crystal  space group  system  theory  remark  result
triclinic Ba8Bi6O21  P-1, No. 2  -  ML-DFT-r2SCAN  -  elastic shear modulus 50 GPa
1L-α-In2Se3 (octahedral In down) supported on Re (0001)  -  -  ML-r2SCAN+rVV10 with HSE06 band edges  this method failed a lab check  Schottky barrier Φn -0.20 eV
Sb (0001) deposited on YAlO3 (100) (orthorhombic perovskite structure)  -  -  ML-r2SCAN+rVV10  this method failed a lab check  work of separation (WoS) 0.43 J m⁻²
triclinic CaCd2B2ClF11  P-1, No. 2  -  ML-DFT-HSE06  -  clamped-ion dielectric permittivity ε(∞) 2.17
orthorhombic Al2Fe4CoGe  Pmmm, No. 47  -  ML-r2SCAN, quasi-harmonic to first order  -  mean linear thermal expansion coefficient at 300 K from r2SCAN 11.8 10⁻⁶/K
In0.5625Al0.4375As/Al0.8125Ga0.1875As0.625Sb0.375 heterojunction, (001) orientation, at the in-plane lattice constant of InP  -  -  ML-HSE06 with spin–orbit coupling  this method failed a lab check  valence-band edge of In0.5625Al0.4375As above that of Al0.8125Ga0.1875As0.625Sb0.375 -0.24 eV
film of trigonal CaMg2Sb2 (10-11) on cubic BP (110)  -  -  ML-r2SCAN+rVV10 with HSE06 band edges  -  valence-band edge of CaMg2Sb2 above that of BP 0.76 eV
PbSn7Zn4O12  P3m1  (01-11) surface  ML-DFT-r2SCAN  -  γ_surf 0.43 J m⁻²